Neural-network predictions for known or invented materials (not calculations)

[ML-r2SCAN+rVV10] H₂MnBr₄ [I4/mmm, tetragonal]: rigidity modulus = 7.8 GPa
[ML-DFT-r2SCAN] Ba₂Sr₆Ca₃LaGa₃ [C2, monoclinic]: Drude plasma frequency = 1.21 eV
[ML-r2SCAN+rVV10] C₆H₈Cl₄N₄Ge [P222₁, orthorhombic]: hole effective mass m_h* = 7.4 m₀
[ML-r2SCAN+rVV10] NbPO₅ (010) surface [C2/c, monoclinic]: IP = 8.41 eV
[ML-r2SCAN with HSE06 band edges] Zn₂MoO₄(TeO₃) [P2₁, monoclinic], substitutional Br on the Te site, under the most favorable growth conditions for the defect (remark: further charges may be stable): defect formation energy with E_F halfway between the VBM and CBM = 2.76 eV
[ML-r2SCAN+rVV10] CsPuCl6 [C2/c]: average electron effective mass = 17.0 m₀
[ML-DFT-r2SCAN] Ca₂Ni₁₆Zn [R3m, rhombohedral]: Drude plasma frequency = 3.24 eV
[ML-r2SCAN with HSE06 band edges] Au3Zn on ZnTe(001) (remark: this method failed a lab check): φ_Bn = 1.22 eV